Surrogate-model predictions

fluorite CaF2, vacant F site next to Si substituting for Ca by ML-predicted HSE06 (remark: shallow levels aren't counted) → +3/+1 transition level relative to the CBM (downward) 3.56 eV
wurtzite ZnO, Mo_Zn-Sn_Zn complex by ML-HSE06 (remark: shallow levels aren't counted) → distance of the +2/+1 level below the conduction band 0.37 eV
rutile TiO2 (P42/mnm), Zr on Ti's site next to interstitial Mn by ML-estimated HSE06 (remark: shallow levels aren't counted) → +3/+2 thermodynamic level below the CBM 1.81 eV
HfSiO4 (I41/amd), nearest-neighbor pair of a Ni_i interstitial and a Cu interstitial by estimated HSE06 (remark: shallow levels aren't counted) → charge transition level (+3/+2) below the conduction band minimum 5.14 eV